Estimated by a model fitted to DFT

Migration of the La interstitial in tetragonal ZrO2 [P42/nmc] (tetragonal, q = +3) was studied in estimated r2SCAN meta-GGA, where its migration barrier equals 2.24 eV.
Within estimated r2SCAN meta-GGA, Re migration by the vacancy mechanism in C [Fd-3m] (diamond-cubic, on C's site, paired with a vacancy of C, charge +2) is found to have a migration barrier of 8.38 eV.
Migration of the N interstitial in cubic Sc2O3 [Ia-3] (bixbyite, q = +1) was studied in ML-estimated r2SCAN meta-GGA, where its migration barrier equals 1.45 eV.
Within ML-predicted HSE06 hybrid DFT, diffusion of the Ti_Zn-V_Zn complex in ZnTe (q = 0) is found to have a migration barrier of 1.46 eV.
Within ML-estimated r2SCAN meta-GGA, Ti migration by the vacancy mechanism in ZnO [P63mc] (wurtzite, on Zn's site, paired with a vacancy of Zn, charge -2) is found to have a migration barrier of 1.32 eV.
Within ML-HSE06 hybrid DFT, diffusion of the Zr_Ga-V_Ga complex in GaSb (q = -2) is found to have a migration barrier of 2.04 eV.
Within estimated r2SCAN meta-GGA, migration of the Br interstitial in ZnSe (q = -1) is found to have a migration barrier of 0.79 eV.
Diffusion of the Li_Ga-V_Ga complex in GaN (q = -5) was studied in ML-r2SCAN meta-GGA, where its migration barrier equals 1.93 eV.
Within surrogate r2SCAN meta-GGA, migration of the Ni interstitial in cubic In2O3 [Ia-3] (bixbyite, q = 0) is found to have a migration barrier of 0.91 eV.
Within ML-estimated r2SCAN meta-GGA, migration of the Fe interstitial in cubic SiC [F-43m] (3C, q = +1) is found to have a migration barrier of 2.52 eV.
Migration of the Au interstitial in rhombohedral LiTaO3 [R3c] (rhombohedral, q = -1) was studied in surrogate r2SCAN meta-GGA, where its migration barrier equals 1.24 eV.
Within ML-r2SCAN meta-GGA, migration of the Pd interstitial in tetragonal SnO [P4/nmm] (tetragonal, q = +1) is found to have a migration barrier of 0.54 eV.
B migration by the vacancy mechanism in Y2O3 [Ia-3] (bixbyite, on Y's site, paired with a vacancy of Y, charge -3) was studied in surrogate HSE06 hybrid DFT, where its migration barrier equals 2.18 eV.
Within ML-HSE06 hybrid DFT, migration of the O interstitial in cubic ordered Si0.5Ge0.5 [F-43m] (ordered zinc-blende, q = -2) is found to have a migration barrier of 1.91 eV.
Migration of the C interstitial in tetragonal GeO2 [P42/mnm] (rutile, q = 0) was studied in estimated r2SCAN meta-GGA, where its migration barrier equals 1.8 eV.
Within ML-estimated HSE06 hybrid DFT, migration of the Fe interstitial in tetragonal SnO2 [P42/mnm] (rutile, q = +4) is found to have a migration barrier of 1.31 eV.
Within surrogate r2SCAN meta-GGA, diffusion of the As_Si-V_Si complex in Si (q = -2) is found to have a migration barrier of 1.16 eV.
Within ML-r2SCAN meta-GGA, migration of the C interstitial in orthorhombic Si2N2O [Cmc21] (orthorhombic, q = -2) is found to have a migration barrier of 2.18 eV.
Within estimated r2SCAN meta-GGA, Te migration by the interstitial mechanism in ZnS [F-43m] (zinc-blende, charge +1) is found to have a migration barrier of 0.74 eV.
Hf migration by the interstitial mechanism in GaAs [F-43m] (zinc-blende, charge +2) was studied in estimated r2SCAN meta-GGA, where its migration barrier equals 1.62 eV.
Within estimated r2SCAN meta-GGA, Sr migration by the vacancy mechanism in Al2O3 [C2/m] (θ-phase, on Al's site, paired with a vacancy of Al, charge -4) is found to have a migration barrier of 2.99 eV.
Migration of the Zr interstitial in CdTe (q = 0) was studied in surrogate r2SCAN meta-GGA, where its migration barrier equals 1.07 eV.
Migration of the Br interstitial in hexagonal BeO [P63mc] (wurtzite, q = +3) was studied in surrogate r2SCAN meta-GGA, where its migration barrier equals 2.71 eV.
Migration of the Hf interstitial in GaP (q = +2) was studied in surrogate r2SCAN meta-GGA, where its migration barrier equals 1.59 eV.